Machine-learning estimates, not calculations

alpha-quartz SiO₂, Kᵢ–Liᵢ center / surrogate DFT-HSE06 / binding energy (positive if they attract) (K_i(-1) + Li_i(+1) → K_i–Li_i(0)): 2.09 eV
diamond cubic Si (space group #227), N_Si–Ni_Si center / estimated DFT-HSE06 / binding energy (positive if they attract) (N_Si(0) + Ni_Si(-1) → N_Si–Ni_Si(-1)): 1.7 eV
wurtzite GaN, S_N–Niᵢ center / ML-predicted DFT-HSE06 / binding energy (positive if they attract) (Fermi level at the valence band's top): -1.23 eV
tetragonal rutile SnO₂, Ta_Sn–Feᵢ center / ML-predicted DFT-HSE06 / binding energy (positive if they attract) (between neutral defects): 0.17 eV
beta-Ga₂O₃, B_Ga–C_Ga center / ML-DFT-HSE06 / binding energy (positive if they attract) (B_Ga(+1) + C_Ga(+2) → B_Ga–C_Ga(+3)): 0.35 eV
diamond-cubic Ge, Cl_Ge–Te_Ge center / estimated DFT-HSE06 / binding energy (positive if they attract) (Cl_Ge(-1) + Te_Ge(+2) + e⁻ → Cl_Ge–Te_Ge(0)): 1.97 eV
cubic In₂O₃, Y_In–Crᵢ center / estimated DFT-HSE06 / binding energy (positive if they attract) (Y_In(0) + Cr_i(+1) → Y_In–Cr_i(+1)): 0.12 eV
theta-Al2O3 (space group C2/m), Ba on Al's site next to interstitial Na / ML-estimated DFT-HSE06 / binding energy (positive if they attract) (Fermi level at the valence band's top): 0.04 eV
ceria (CeO2) (space group Fm-3m), Lu on Ce's site next to N on O's site / surrogate DFT-HSE06 / binding energy (positive if they attract) (Lu_Ce(-1) + N_O(+5) → Lu_Ce–N_O(+4)): 1.37 eV
h-BN (space group #194), In_B–Coᵢ center / ML-predicted DFT-HSE06 / binding energy (positive if they attract) (In_B(0) + Co_i(+1) → In_B–Co_i(+1)): 0.63 eV
wurtzite AlN (space group #186), B_Al–Ga_N center / estimated DFT-HSE06 / binding energy (positive if they attract) (B_Al(0) + Ga_N(-1) → B_Al–Ga_N(-1)): 1.54 eV
ZnGaInO₄ (space group #10), Si_Ga–Vac_O center, alloy in an ordered configuration / surrogate DFT-HSE06 / binding energy (positive if they attract) (between neutral defects): -0.43 eV